According to ML-DD-RSH-CAM, an interstitial hydrogen atom in AlIn2N3 in I-4m2 (remark: further charges may be stable) has a transition level above valence band (+1/0) of 1.81 eV.
According to ML-DFT (r2SCAN), ReBr3 in R-3m (remark: without LO-TO splitting) has a highest zone-center phonon of 286 cm⁻¹.